Estimates, from a fitted model

For each compound: ML-estimated longitudinal sound speed [km/s]; ML-estimated heat of formation [eV/atom]; ML-estimated volume per atom [Å³ per atom]; ML-estimated bulk modulus [GPa]; ML-estimated temperature of fusion [kelvins]
Rb9As3W2O18, 3.36, -2.07, 18.6, 33, 1100
RbCd3Cl7, 2.95, -1.52, 27, 19, 790
Ba3Co(SiN)3, 4.70, -0.69, 22, 59, 1400